Estimated by a model fitted to DFT

| Crystal | Functional | Remark | Ideal work of separation [J/m2] |
|---|---|---|---|
| Bi (0001)/Sm2O2Se (01-11) interface | ML-predicted r2SCAN+rVV10 | this method failed a lab check: work of separation | 0.24 |
| PtTe (0001)/CdSiAs2 (110) interface | ML-predicted r2SCAN+rVV10 | this method failed a lab check: work of separation | 0.33 |